Learned estimates of DFT results for materials that may not exist (not first-principles results)

When B₈₀Si₂₀ glass (mass density 2.350 g cm⁻³) is calculated with ML-r2SCAN+rVV10 (remark: a learned potential made the glass), the elastic modulus is 234 GPa.
When Ge₂₇As₂₉Se₄₄ glass (at.%) is calculated with ML-r2SCAN+rVV10 (remark: a learned potential made the glass), the elastic modulus is 23.3 GPa.
We ran ML-r2SCAN+rVV10 on Mo₂₂Ge₂₀Te₃₁S₂₇ glass (at.%) (remark: a learned potential made the glass) and found that its elastic modulus is 36.1 GPa.
We ran ML-r2SCAN+rVV10 on Ag₁₇Ge₅₁Te₃₂ glass (at.%) (remark: a learned potential made the glass) and found that its elastic modulus is 45.1 GPa.
We ran ML-r2SCAN+rVV10 on amorphous Si48Zr31B21 oxynitride with 40% N (remark: a learned potential made the glass) and found that its elastic modulus is 115 GPa.
When In₂O₃–SnO₂–SiO₂–Ga₂O₃ glass (33.6 mol% In₂O₃, 33.6 mol% SnO₂, 26.6 mol% SiO₂, 6.3 mol% Ga₂O₃) is calculated with ML-r2SCAN+rVV10 (remark: a learned potential made the glass), the elastic modulus is 103 GPa.
We ran ML-r2SCAN+rVV10 on GeO₂–WO₃ glass (51 mol% GeO₂, 49 mol% WO₃) (remark: a learned potential made the glass) and found that its elastic modulus is 38.3 GPa.
We ran ML-r2SCAN+rVV10 on H₂₄N₅₆Si₂₀ glass (mass density 2.031 g cm⁻³) (remark: a learned potential made the glass) and found that its elastic modulus is 102 GPa.